Estimated by a model fitted to DFT

trigonal Ge$_{2}$Sb$_{2}$Te$_{5}$ (0001) grown on rhombohedral YOF (0001) by ML-predicted r2SCAN+rVV10 => work of separation 0.3 J/m²
P-43m Cu3NbSe4(110) on Pnma CaSnO3(100) by ML-predicted r2SCAN+rVV10 => work of separation 0.9 J/m²